Within ML-r2SCAN, the (110) face of Au3Pd20Ag25Ni2 (P-43n) is found to have a surface energy γ of 1.3 J/m².

The (11-20) face of CuLaSe2 (P3m1) was studied in ML-r²SCAN+rVV10, where its surface energy γ equals 0.7 J/m².